Estimated by a model fitted to DFT

LiPb(01$\bar{1}$2) (R$\bar{3}$m)/Ba$_{3}$SiO$_{5}$(001) (I4/mcm) interface by ML-estimated r2SCAN+rVV10 (remark: this method failed a lab check: work of separation) -> ideal work of separation 0.59 J m⁻²
Rb$_{2}$Te(110) (Fm$\bar{3}$m)/CdSe(110) (F$\bar{4}$3m) interface by ML-estimated r2SCAN+rVV10 -> ideal work of separation 0.52 J m⁻²
cubic perovskite-type KTaO$_{3}$(110) covered by Pd(001) by ML-estimated r2SCAN+rVV10 (remark: this method failed a lab check: a work of adhesion's change between two substrates) -> ideal work of separation 1.05 J m⁻²
Zr$_{5}$Te$_{4}$(100) (I4/m)/NbSe$_{2}$(0001) (P6$_{3}$/mmc) interface by ML-estimated r2SCAN+rVV10 -> ideal work of separation 0.47 J m⁻²
P-3m1 Co2AlSi2(11-20) on I222 Ag2BaSnS4(001) by ML-estimated r2SCAN+rVV10 (remark: this method failed a lab check: work of separation) -> ideal work of separation 1.26 J m⁻²
Na(110) (Im$\bar{3}$m)/TaO$_{2}$(110) (P4$_{2}$/mnm) interface by ML-estimated r2SCAN+rVV10 -> ideal work of separation 1.05 J m⁻²
Zr$_{2}$Si(211) (I4/mcm)/NdOBr(001) (P4/nmm) interface by ML-estimated r2SCAN+rVV10 (remark: this method failed a lab check: work of separation) -> ideal work of separation 0.52 J m⁻²
P63mc ZnO(10-10) on P63/mmc GaSe(0001) by ML-estimated r2SCAN+rVV10 -> ideal work of separation 0.42 J m⁻²
Pb-terminated tetragonal perovskite-type PbTiO$_{3}$(100) covered by Os(0001) by ML-estimated r2SCAN+rVV10 (remark: this method failed a lab check: a work of adhesion's change between two substrates) -> ideal work of separation 1.07 J m⁻²
TaN(100) (Fm$\bar{3}$m)/TmAu(100) (Pm$\bar{3}$m) interface by ML-estimated r2SCAN+rVV10 -> ideal work of separation 2.62 J m⁻²
V$_{3}$Si(110) (Pm$\bar{3}$n)/Sc$_{2}$Si$_{2}$O$_{7}$(010) (C2/m) interface by ML-estimated r2SCAN+rVV10 (remark: this method failed a lab check: work of separation) -> ideal work of separation 2.14 J m⁻²
Yb(100) (Fm$\bar{3}$m)/VRh$_{3}$(100) (Pm$\bar{3}$m) interface by ML-estimated r2SCAN+rVV10 -> ideal work of separation 3.25 J m⁻²
TiSi(110) (Pnma)/Ta$_{2}$C(10$\bar{1}$0) (P$\bar{3}$m1) interface by ML-estimated r2SCAN+rVV10 -> ideal work of separation 4.6 J m⁻²
ScSe(100) (Fm$\bar{3}$m)/InBi(001) (P4/nmm) interface by ML-estimated r2SCAN+rVV10 -> ideal work of separation 0.52 J m⁻²
YH$_{2}$(111) (Fm$\bar{3}$m)/CoGe$_{2}$(110) (Cmce) interface by ML-estimated r2SCAN+rVV10 -> ideal work of separation 2.26 J m⁻²
P63/mmc ZrNi3(0001) on P-3m1 La2O3(0001) by ML-estimated r2SCAN+rVV10 (remark: this method failed a lab check: work of separation) -> ideal work of separation 1.69 J m⁻²